Estimates for ideal, clean interfaces

Crystal; Functional; Remark; Work of separation [J/m^2]
Pt₂Ge(10-10) covered by VNi₃(001); surrogate r²SCAN+rVV10; -; 4.66
Nb(110) on top of Sr-terminated SrVO₃(001); surrogate r²SCAN+rVV10; this method has passed no lab check, and failed one on pairs that react; 1.76
I222 Ag2BaSnS4(001) on Fm-3m KCl(100); surrogate r²SCAN+rVV10; -; 0.22
Ag(110) covered by Mo₃B₂(110); surrogate r²SCAN+rVV10; -; 2.85
R-3m Pt2Te3(0001) on Fddd RuAl2(001); surrogate r²SCAN+rVV10; this method failed a lab check: work of separation; 1.11
NaCl(110) covered by LaMg(110); surrogate r²SCAN+rVV10; this method failed a lab check: work of separation; 0.78
PbCl₂(100) covered by ScNiBi(100); surrogate r²SCAN+rVV10; -; 0.99
Ni₃N(11-21) covered by MgAu(111); surrogate r²SCAN+rVV10; -; 2.61
P63mc GaN(10-10) on R-3c LaAlO3(01-12); surrogate r²SCAN+rVV10; -; 1.32
BaAg₂(011) covered by YCu₅(11-21); surrogate r²SCAN+rVV10; -; 1.75
TbN(100) covered by Sm₂O₂S(0001); surrogate r²SCAN+rVV10; -; 1.03
Ti(10-10) covered by V(110); surrogate r²SCAN+rVV10; -; 4.72
Sr₄As₂O(110) covered by Ge(111); surrogate r²SCAN+rVV10; -; 1.08
I41/amd BaCu2O2(001) on Fm-3m LiCl(100); surrogate r²SCAN+rVV10; -; 0.6
BaBr₂(001) covered by ScSi(001); surrogate r²SCAN+rVV10; this method failed a lab check: work of separation; 0.6
I4/mcm W5Si3(110) on P21/c PrCuS2(001); surrogate r²SCAN+rVV10; this method failed a lab check: work of separation; 2.06
Rb₂P₃(111) covered by TiAl(110); surrogate r²SCAN+rVV10; this method failed a lab check: work of separation; 1.36
CaHBr(001) covered by TiCoSb(110); surrogate r²SCAN+rVV10; -; 0.24
NiSi₂(110) covered by tetragonal YSi₂(001); surrogate r²SCAN+rVV10; -; 1.58
Zr₃AlN(021) covered by Ta₂C(10-10); surrogate r²SCAN+rVV10; -; 5.26
Ge₄As₂Te₇(0001) covered by SiO₂(001) (I-42d); surrogate r²SCAN+rVV10; -; 0.62
Na(110) covered by Ti₃AlN(100); surrogate r²SCAN+rVV10; -; 1.02
P63mc AlN(10-10) on R-3c Cr2O3(10-11); surrogate r²SCAN+rVV10; -; 2.9
F-43m GaSb(100) on F-43m NbFeSb(110); surrogate r²SCAN+rVV10; -; 1.8